triclinic C2H5Cl3LiO4PS (space group P-1, No. 2) was studied in ML-r²SCAN+rVV10, where its average electron effective mass equals 5.9 m0. monoclinic Li2TaOF5 (space group C2, No. 5) was studied in ML-r2SCAN, where its average electron effective mass equals 16.7 m0. Within ML-r2SCAN, orthorhombic KNaTmF5 (space group Pna2_1, No. 33) is found to have an average electron effective mass of 0.58 m0. triclinic Ba4Ca2Be3Sb4As2 (space group P1, No. 1) was studied in ML-r²SCAN+rVV10, where its average electron effective mass equals 0.59 m0. Within ML-r2SCAN, LaGaOS2 (space group Pca21) is found to have an average electron effective mass of 1.08 m0. Within ML-r2SCAN, monoclinic InAc3N4 (space group Cm, No. 8) is found to have an average electron effective mass of 0.267 m0. Within ML-r²SCAN+rVV10, cubic Cs2LiEuCl6 (space group Fm-3m, No. 225) is found to have an average electron effective mass of 7.4 m0. orthorhombic MgLu2O4 (space group Pnma, No. 62) was studied in ML-r2SCAN, where its average electron effective mass equals 0.49 m0. C24H32B6O2S4 (space group P-1) was studied in ML-r²SCAN+rVV10, where its average electron effective mass equals 4.8 m0. orthorhombic RbSiH3 (space group Pnma, No. 62) was studied in ML-r2SCAN, where its average electron effective mass equals 0.74 m0. monoclinic Rb2Ag2ThSe4 (space group Pc, No. 7) was studied in ML-r²SCAN+rVV10, where its average electron effective mass equals 0.51 m0. Within ML-r2SCAN, triclinic C17H16N2S (space group P-1, No. 2) is found to have an average electron effective mass of 5.9 m0. YbNdMn2Ga2O10 (space group P21) was studied in ML-r²SCAN+U, where its average electron effective mass equals 19.1 m0. Cd3Be11Te14 (space group P-4m2) was studied in ML-r²SCAN+rVV10, where its average electron effective mass equals 0.47 m0. Within ML-r²SCAN+U, rhombohedral Pr2NiOsO6 (space group R-3, No. 148) is found to have an average electron effective mass of 3.1 m0. monoclinic In7SbTe15Se3 (space group P2_1, No. 4) was studied in ML-r²SCAN+rVV10, where its average electron effective mass equals 0.58 m0. rhombohedral Cs4La3CeS8 (space group R-3m, No. 166) was studied in ML-r²SCAN+rVV10, where its average electron effective mass equals 0.76 m0. Within ML-r2SCAN, cubic Cs4Na2NpTiF12 (space group Fm-3m, No. 225) is found to have an average electron effective mass of 27.6 m0. Within ML-r2SCAN, monoclinic Na2CdTiO4 (space group P2/m, No. 10) is found to have an average electron effective mass of 1.31 m0. Within ML-r²SCAN+rVV10, monoclinic C4H8N2O6W (space group C2/c, No. 15) is found to have an average electron effective mass of 8.2 m0. Within ML-r²SCAN+U+rVV10, orthorhombic La7ScSb4S20Br4 (space group Pnma, No. 62) is found to have an average electron effective mass of 1.72 m0. Within ML-r²SCAN+U, monoclinic CaYNiTaO6 (space group P2_1/c, No. 14) is found to have an average electron effective mass of 6.4 m0. Rb3AcLa2Mn2Sn4Te12 (space group C2/m) was studied in ML-r²SCAN+rVV10, where its average electron effective mass equals 0.67 m0. Within ML-r²SCAN+U, monoclinic NiTa2O6·4H2O (space group C2/c, No. 15) is found to have an average electron effective mass of 3.7 m0.